Predictions of a model fitted to DFT (not simulated directly)

ML-r2SCAN+rVV10 with HSE06 band edges run on TeO3(01-12) [R-3c]/Ag2GeO3(010) [P2_12_12_1] interface finished: band offset VBM(TeO3) − VBM(Ag2GeO3) = -2.23 eV
ML-r2SCAN+rVV10 with HSE06 band edges run on F-43m BN(100) on P63mc CdSe(11-20) finished: band offset VBM(BN) − VBM(CdSe) = -0.62 eV
ML-r2SCAN+rVV10 with HSE06 band edges run on CaSnO3(010) [Pnma]/GeSe(100) [Pnma] interface, fit 3 finished: band offset VBM(CaSnO3) − VBM(GeSe) = -2.80 eV
ML-r2SCAN+rVV10 with HSE06 band edges run on AlN(11-20) [P6_3mc]/Na2Te(110) [Fm-3m] interface finished: band offset VBM(AlN) − VBM(Na2Te) = -1.33 eV
ML-r2SCAN+rVV10 with HSE06 band edges run on SrMoO4(112) [I4_1/a]/WSe2(0001) [P6_3/mmc] interface, fit 2 finished: band offset VBM(SrMoO4) − VBM(WSe2) = -3.14 eV
ML-r2SCAN+rVV10 with HSE06 band edges run on ZrGeO4(112) [I4_1/a]/MoS2(0001) [P6_3/mmc] interface finished: band offset VBM(ZrGeO4) − VBM(MoS2) = -3.08 eV
ML-r2SCAN+rVV10 with HSE06 band edges run on InGaN2(110) [Pmc2_1] [wurtzite (10-10)]/KNbO3(010) [Amm2] interface finished: band offset VBM(InGaN2) − VBM(KNbO3) = 2.12 eV
ML-r2SCAN+rVV10 with HSE06 band edges run on Fm-3m SrS(100) on I4/mmm CaO2(001) finished: band offset VBM(SrS) − VBM(CaO2) = 1.33 eV
ML-r2SCAN+rVV10 with HSE06 band edges run on ThS2(001) [Pnma]/SrAgP(0001) [P6_3/mmc] interface finished: band offset VBM(ThS2) − VBM(SrAgP) = -1.84 eV
ML-r2SCAN+rVV10 with HSE06 band edges run on PrNbO4(010) [C2/c]/LaRhO3(001) [Pnma] interface (remark: 4f levels left out) finished: band offset VBM(PrNbO4) − VBM(LaRhO3) = -1.96 eV
ML-r2SCAN+rVV10 with HSE06 band edges run on R-3m KDyS2(0001) on I-4 ZnGa2Te4(001), fit 3 (remark: 4f levels left out) finished: band offset VBM(KDyS2) − VBM(ZnGa2Te4) = -0.31 eV
ML-r2SCAN+rVV10 with HSE06 band edges run on R-3m RbSmS2(0001) on P-3m1 ThCu2P2(0001) (remark: 4f levels left out) finished: band offset VBM(RbSmS2) − VBM(ThCu2P2) = 0.24 eV
ML-r2SCAN+rVV10 with HSE06 band edges run on RuAl2(001) [Fddd]/Sb2Te3(0001) [R-3m] interface finished: band offset VBM(RuAl2) − VBM(Sb2Te3) = 0.63 eV
ML-r2SCAN+rVV10 with HSE06 band edges run on Pm-3m CsBr(100) on Pca21 HfO2(100) finished: band offset VBM(CsBr) − VBM(HfO2) = 0.92 eV
ML-r2SCAN+rVV10 with HSE06 band edges run on MgAl2O4(111) [Fd-3m]/BaTiO3(100) [P4mm] interface finished: band offset VBM(MgAl2O4) − VBM(BaTiO3) = -0.44 eV
ML-r2SCAN+rVV10 with HSE06 band edges run on Nd2O3(01-11) [P-3m1]/Al4C3(0001) [R-3m] interface (remark: 4f levels left out) finished: band offset VBM(Nd2O3) − VBM(Al4C3) = -2.37 eV